Properties predicted by machine learning for known or invented materials (not simulated directly):

CdTe(001)/AuPb2 interface by ML-r²SCAN -> areal energy density of the interface 0.36 J/m2